Estimated by a model fitted to DFT

When the Al_Hf–Be_Hf center in monoclinic HfO2 is calculated with surrogate HSE06, the E_b (Fermi energy at mid-gap, positive = bound) is -0.03 eV.
When the In_Ga–Na_Ga center in hexagonal GaN is calculated with estimated HSE06, the E_b ((In_Ga–Na_Ga)^-1 formed from In_Ga^0 + Na_Ga^-1, positive = bound) is 0.01 eV.